LaTe3 (#63)
functional: ML-GGA-PBEsol
electrical resistivity at 300 K: 25 μΩ cm

TaFeRuPt (#47)
functional: ML-GGA-PBEsol
electrical resistivity at 300 K: 16 μΩ cm

TiFe6Al5 (Immm)
functional: ML-GGA-PBEsol
electrical resistivity at 300 K: 58 μΩ cm

Pb2CuGa3 (#166)
functional: ML-r²SCAN
electrical resistivity at 300 K: 22 μΩ cm

PrFeSi2 (#63)
functional: ML-GGA-PBEsol
electrical resistivity at 300 K: 72 μΩ cm

Fe3Ni4Si4 (#71)
functional: ML-r²SCAN
electrical resistivity at 300 K: 45 μΩ cm

CaLaGa (P63/mmc)
functional: ML-r²SCAN
electrical resistivity at 300 K: 108 μΩ cm

Ba16Ca24Ag10Bi5 (P4/mmm)
functional: ML-GGA-PBEsol
electrical resistivity at 300 K: 104 μΩ cm

Ti2Si (I4/mcm)
functional: ML-r²SCAN
electrical resistivity at 300 K: 24 μΩ cm

Ba4In3SnRh8 (#6)
functional: ML-GGA-PBEsol
electrical resistivity at 300 K: 55 μΩ cm

ZrSiGa (Pmmn)
functional: ML-r²SCAN
electrical resistivity at 300 K: 22 μΩ cm

InGa2SnO6 (#83)
functional: ML-GGA-PBEsol
electrical resistivity at 300 K: 27 μΩ cm

Sr3In2Ga4Rh6 (#107)
functional: ML-GGA-PBEsol
electrical resistivity at 300 K: 26 μΩ cm

Mo5B2N6 (#12)
functional: ML-r²SCAN
electrical resistivity at 300 K: 43 μΩ cm

Ca3Ta4Ti2N9 (P-1)
functional: ML-r²SCAN
electrical resistivity at 300 K: 84 μΩ cm

CaNi4C (#63)
functional: ML-r²SCAN
electrical resistivity at 300 K: 31 μΩ cm

Ca2CoCuN (#123)
functional: ML-r²SCAN
electrical resistivity at 300 K: 16 μΩ cm

BaY2MoWC5 (#82)
functional: ML-GGA-PBEsol
electrical resistivity at 300 K: 84 μΩ cm

Sc6Hf2Zr (#156)
functional: ML-r²SCAN
electrical resistivity at 300 K: 110 μΩ cm

Sc2C (#164)
functional: ML-PBEsol + SOC
electrical resistivity at 300 K: 34 μΩ cm

Ba2Sc3RuO4 (#71)
functional: ML-PBEsol + SOC
electrical resistivity at 300 K: 47 μΩ cm

Zr2Nb2N3 (#12)
functional: ML-r²SCAN
electrical resistivity at 300 K: 38 μΩ cm

RhCo3Si4 (#229)
functional: ML-r²SCAN
electrical resistivity at 300 K: 16 μΩ cm

La12Pu8Sn5Te10S5 (#10)
functional: ML-r²SCAN
electrical resistivity at 300 K: 119 μΩ cm

Sr3ZnO (#221)
functional: ML-r²SCAN
electrical resistivity at 300 K: 45 μΩ cm

In4Sb3Se (#121)
functional: ML-r²SCAN
electrical resistivity at 300 K: 63 μΩ cm

HfZr3Cu2 (#123)
functional: ML-GGA-PBEsol
electrical resistivity at 300 K: 52 μΩ cm

Ti23Ga3Pt2N16 (#121)
functional: ML-r²SCAN
electrical resistivity at 300 K: 81 μΩ cm

Sc3SbS2 (#71)
functional: ML-r²SCAN
electrical resistivity at 300 K: 37 μΩ cm

La3Pt2 (R-3)
functional: ML-r²SCAN
electrical resistivity at 300 K: 245 μΩ cm

Ba2AlO2 (#139)
functional: ML-r²SCAN
electrical resistivity at 300 K: 53 μΩ cm

LaGa2 (Fd-3m)
functional: ML-r²SCAN
electrical resistivity at 300 K: 55 μΩ cm